Estimates for ideal, clean interfaces

Calculations on C15 YRh2(110)/tetragonal TaAs(001) with surrogate r2SCAN+rVV10 yield a work of separation of 4.47 J m-2.

With surrogate r2SCAN+rVV10, we obtain for Cmmm Ta5B6(010) on P63/m Nb3S4(10-10) a work of separation of 2.59 J m-2.

Calculations on orthorhombic ScGe(111)/cubic MgAu(110) with surrogate r2SCAN+rVV10 yield a work of separation of 1.68 J m-2.

Calculations on rock-salt NaI(110)/rhombohedral AgScO2(01-12) with surrogate r2SCAN+rVV10 yield a work of separation of 0.38 J m-2.

With surrogate r2SCAN+rVV10, we obtain for monoclinic Ba2ZnO3(001)/cubic ZnSe(100) a work of separation of 0.98 J m-2.

Calculations on Fm-3m Co2FeSi(110) on I-43d Th3Sb4(110) with surrogate r2SCAN+rVV10 (remark: this method failed a lab check: work of separation) yield a work of separation of 2.22 J m-2.

Calculations on tetragonal MoO2(101)/L12 NbRh3(111) with surrogate r2SCAN+rVV10 yield a work of separation of 3.31 J m-2.

With surrogate r2SCAN+rVV10, we obtain for In(101)/IrO2(101) (remark: this method has passed no lab check, and failed one on pairs that react) a work of separation of 2.32 J m-2.

Calculations on Pm-3m LaPd3(111) on Pm-3m NdB6(111) with surrogate r2SCAN+rVV10 yield a work of separation of 2.72 J m-2.

With surrogate r2SCAN+rVV10, we obtain for P4/mmm Ba2Nb5O9(001) on I4/mmm K2UO4(001) (remark: this method failed a lab check: work of separation) a work of separation of 1.99 J m-2.

With surrogate r2SCAN+rVV10, we obtain for β-Mo2N(101)/orthorhombic YGe(001) a work of separation of 3.12 J m-2.

With surrogate r2SCAN+rVV10, we obtain for orthorhombic LaGaO3(100)/rhombohedral LaAlO3(11-20) a work of separation of 3.47 J m-2.

With surrogate r2SCAN+rVV10, we obtain for β-NaN3(01-12)/tetragonal TmOI(001) a work of separation of 0.21 J m-2.

With surrogate r2SCAN+rVV10, we obtain for rhombohedral Sb2TeSe2(0001)/rhombohedral NaScO2(0001) a work of separation of 0.38 J m-2.

Calculations on Pd(111)/Pd-terminated PdCoO2(0001) with surrogate r2SCAN+rVV10 (remark: this method has passed no lab check, and failed one on pairs that react) yield a work of separation of 4.03 J m-2.

With surrogate r2SCAN+rVV10, we obtain for Ca(001)/N-terminated Ti3AlN(001) (remark: this method has passed no lab check, and failed one on pairs that react) a work of separation of 1.41 J m-2.

Calculations on orthorhombic Ba3P4(010)/post-perovskite CaPtO3(010) with surrogate r2SCAN+rVV10 yield a work of separation of 2.75 J m-2.

With surrogate r2SCAN+rVV10, we obtain for rhombohedral Cs2O(0001)/tetragonal RbN3(112) a work of separation of 0.24 J m-2.

Calculations on cubic CdS(110)/orthorhombic Rh2S3(010) with surrogate r2SCAN+rVV10 yield a work of separation of 0.97 J m-2.

Calculations on cubic Rb2Se(111)/cubic GaAs(110) with surrogate r2SCAN+rVV10 yield a work of separation of 0.23 J m-2.

Calculations on tetragonal NbPd3(101)/hexagonal Hf(0001) with surrogate r2SCAN+rVV10 yield a work of separation of 4.38 J m-2.

With surrogate r2SCAN+rVV10, we obtain for NiAl(110)/NbC(001) (remark: this method has passed no lab check, and failed one on pairs that react) a work of separation of 2.19 J m-2.

Calculations on bcc K(110)/C49 ZrSi2(001) with surrogate r2SCAN+rVV10 yield a work of separation of 0.83 J m-2.

With surrogate r2SCAN+rVV10, we obtain for tetragonal Zr2Ni(110)/hexagonal MoTe2(0001) (remark: this method failed a lab check: work of separation) a work of separation of 1.46 J m-2.

Calculations on Pd(111)/KBr(001) with surrogate r2SCAN+rVV10 (remark: this method failed a lab check: a work of adhesion's change between two substrates) yield a work of separation of 0.59 J m-2.

Calculations on AgMg(110)/Zr-terminated CaZrO3(010) with surrogate r2SCAN+rVV10 (remark: this method failed a lab check: a work of adhesion's change between two substrates) yield a work of separation of 1.1 J m-2.

With surrogate r2SCAN+rVV10, we obtain for hexagonal Tm(10-10)/M'-GdTaO4(001) (remark: this method failed a lab check: work of separation) a work of separation of 2.25 J m-2.

With surrogate r2SCAN+rVV10, we obtain for rhombohedral PtTe(0001)/tetragonal ZrO2(001) (remark: this method failed a lab check: work of separation) a work of separation of 0.38 J m-2.

With surrogate r2SCAN+rVV10, we obtain for R-3 Mo3Te4(10-11) on I4/mcm Mo5Si3(110) a work of separation of 2.08 J m-2.

Calculations on tetragonal Ti2N(111)/body-centered tetragonal In(101) with surrogate r2SCAN+rVV10 yield a work of separation of 2.44 J m-2.

With surrogate r2SCAN+rVV10, we obtain for cubic NdB6(111)/fcc Pt(111) a work of separation of 3.38 J m-2.

Calculations on orthorhombic AuSn4(010)/cubic GeTe(100) with surrogate r2SCAN+rVV10 (remark: this method failed a lab check: work of separation) yield a work of separation of 0.56 J m-2.